## RaV2(Cr2O7)2 (Pm)
ML-r2SCAN+U results
electron density of states mass: 9.0 m_e

## orthorhombic TaTlON2 (Pmc2_1)
ML-DFT (r2SCAN) results
electron density of states mass: 0.64 m_e

## tetragonal Ca3AsH2Cl (P4/mmm)
ML-r2SCAN+rVV10 results
electron density of states mass: 1.15 m_e

## monoclinic Pt2SeS3 (C2/m)
ML-r2SCAN+rVV10 results
electron density of states mass: 1.24 m_e

## monoclinic K2BF6 (C2/m)
ML-DFT (r2SCAN) results
electron density of states mass: 15.0 m_e

## TlWH2Cl8 (P-1)
ML-r2SCAN+U+rVV10 results
electron density of states mass: 3.5 m_e

## Rb3Tl3MnBr8 (R-3m)
ML-r2SCAN+U+rVV10 results
electron density of states mass: 0.77 m_e

## tetragonal Ca2GeO6H6 (P4_2/mmc)
ML-r2SCAN+U results
electron density of states mass: 0.48 m_e

## C6H6Au2N4Bi (C2/c)
ML-r2SCAN+rVV10 results
electron density of states mass: 1.33 m_e

## triclinic Sr7RaSO7F12 (P1)
ML-r2SCAN+rVV10 results
electron density of states mass: 0.62 m_e

## monoclinic RbCsGeO2S (C2/m)
ML-r2SCAN+rVV10 results
electron density of states mass: 0.42 m_e

## Fr3(SeO4)F (I4/mcm)
ML-DFT (r2SCAN) results
electron density of states mass: 0.43 m_e